The numbers that follow are not calculations or measurements: all are machine-learned estimates of what the specified method would give. Some random noise has been added.

The ML-HSE06 data give the neutral binding energy (referenced to the two isolated neutral defects, positive if pairing is favoured) for a single Cu interstitial and the B_i defect on neighbouring sites in HfZrO4 (Pc) as about -0.4 eV.
ML-HSE06 puts the pairing energy (isolated neutral defects minus neutral pair, positive if bound) for F on the S sublattice next to substitutional Ba on the Zn site in zinc-blende ZnS at 2.09 eV.
Question: For the 1NN complex of a single Be atom replacing Ga with an extra Sc atom between lattice sites in GaSb, what is the complex binding energy (sum of the two neutral formation energies minus that of the neutral pair) in ML-HSE06? Answer: 1.6 eV.
The ML-HSE06 prediction for the binding energy (drop in energy from two distant neutral defects to one neutral pair) of the 1NN complex of Zr at an interstitial site with one Nb atom in place of a host In atom in In0.5Ga0.5As, with In and Ga in alternate (001) planes (the real alloy is mostly random) is 1.03 eV.
Q: What is the ML-HSE06 complex binding energy (sum of the two neutral formation energies minus that of the neutral pair) for the Ta_i defect and Pd at a site normally held by Si side by side in 3C-SiC? A: about 4.3 eV.
The ML-HSE06 prediction for the binding energy (cost of moving the two defects far apart, all species neutral) of a defect pair in bixbyite Sc2O3 with a single C interstitial next to an extra Zn atom between lattice sites is 3.7 eV.
For the first-neighbour pair formed by Cl at a site normally held by O and interstitial Ru in HfSiO4, the pairing energy (isolated neutral defects minus neutral pair, positive if bound) expected from ML-HSE06 is about 0.1 eV.
[ML-HSE06] The binding energy (separated minus paired, all defects neutral) for a defect pair in monoclinic ZrO2 with the Se-on-O substitution next to the Ni interstitial is about -0.7 eV.
For Si on the S sublattice and interstitial H side by side in ZnS, the ML-HSE06 defect binding energy (pair and separate parts all uncharged, positive means bound) is 3.9 eV.
Going by ML-HSE06, the complex binding energy (sum of the two neutral formation energies minus that of the neutral pair) for C substituting for O directly beside As at a site normally held by Mg in MgO (Fm-3m) should be 6.9 eV.
For a system consisting of the B_i defect and a single Cr interstitial in adjacent positions in the zinc-blende InP lattice, the ML-HSE06 association energy (energy released on pairing, with all species neutral) is 2.33 eV.
